formula & symmetry & theory & imaginary dielectric function ε$_2$ (interband only) at 3 eV \\
\hline
monoclinic Ga$_2$ZnSr$_4$ & C2/m, #12 & ML-r2SCAN & 5.81 \\
monoclinic Al$_4$GaZn & P2$_1$/m, #11 & ML-r2SCAN & 7.18 \\